Machine-learning estimates, not calculations

GaP(110) [F-43m] with a Ta2O5(100) [C2/c] overlayer
functional: estimated r²SCAN+rVV10
work of separation: 0.38 J/m²

GaAsO4(0001) [P3121] with a SiO2(101) [I-42d] overlayer
functional: estimated r²SCAN+rVV10
work of separation: 2.87 J/m²